# Estimates from a network trained on simulations for materials that may not exist (not first-principles results)

When a Se antisite on the Sc site in magnesium scandium selenide (MgSc₂Se₄) (space group #122) is calculated with ML-HSE06 (remark: further charges may be stable), the (1+/0) level relative to the valence band maximum is 0.71 eV.
When an Al-on-As substitution in AuAsO₄ (space group #15) is calculated with ML-HSE06 (remark: further charges may be stable), the (1+/0) level relative to the valence band maximum is 0.55 eV.
We ran ML-r2SCAN with HSE06 band edges on a N antisite on the Si site in CuSiN₂ (space group #33) (remark: further charges may be stable) and found that its (1+/0) level relative to the valence band maximum is 1.26 eV.
When a Cl-on-S substitution in YAgS₂ (space group #160) is calculated with ML-HSE06 (remark: further charges may be stable), the (1+/0) level relative to the valence band maximum is 2.60 eV.
We ran ML-r2SCAN with HSE06 band edges on Nb on Zr's site in Hf7ZrO16 (space group P1) (remark: further charges may be stable) and found that its (1+/0) level relative to the valence band maximum is 3.67 eV.
We ran ML-r2SCAN with HSE06 band edges on an In vacancy defect in zinc indate (ZnIn₂O₄) (space group #11) (remark: further charges may be stable) and found that its (1+/0) level relative to the valence band maximum is 0.94 eV.
When a Ga vacancy defect in CdGaON (space group #29) is calculated with ML-HSE06 (remark: further charges may be stable), the (1+/0) level relative to the valence band maximum is 1.64 eV.
When a Sb-on-Sn substitution in tin ditelluride (SnTe₂) (space group #14) is calculated with ML-r2SCAN+rVV10 with HSE06 band edges (remark: further charges may be stable), the (1+/0) level relative to the valence band maximum is 0.45 eV.
We ran ML-DD-RSH-CAM on a Cl-on-O substitution in Rh2O3(II)-type indium sesquioxide (remark: further charges may be stable) and found that its (1+/0) level relative to the valence band maximum is 3.27 eV.
When an O-on-As substitution in As₂SeS₂ (space group #14) is calculated with ML-HSE06 (remark: further charges may be stable), the (1+/0) level relative to the valence band maximum is 0.71 eV.
We ran ML-HSE06 on a Nd-on-Cd substitution in AgCuCdSiTe₄ (space group #82) (remark: further charges may be stable; 4f levels left out) and found that its (1+/0) level relative to the valence band maximum is 1.08 eV.
When a H interstitial defect in strontium metavanadate (SrV₂O₆) (space group #12) is calculated with ML-DD-RSH-CAM (remark: further charges may be stable), the (1+/0) level relative to the valence band maximum is 2.46 eV.